Machine-learning estimates for known or invented materials (not calculations):

crystal & symmetry & theory & energy of formation [eV/atom] \\
\hline
FrNb6S8 & P-3 & ML-r2SCAN & -1.3 \\
Au4 Cs1 S8 Sm1 & R3m, no. 160 & ML-r2SCAN & -0.6 \\
La3Tl6InBi7 & P4mm & ML-r2SCAN+rVV10 & -0.4 \\
K2TeO4 (dipotassium tellurate) & Ama2, no. 40 & ML-r2SCAN & -1.5 \\